Surrogate-model predictions

Q: What does ML-HSE06 hybrid DFT give for I_O–Ba_Hf in ferroelectric orthorhombic HfO2?
A: The pair binding energy (neutral defects, positive if bound) is 4.88 eV.

Task: estimate the ML-estimated HSE06 hybrid DFT result for P_C–Cd_C in 4H-CSi [P63mc].
Answer: pair binding energy (neutral defects, positive if bound) 2.22 eV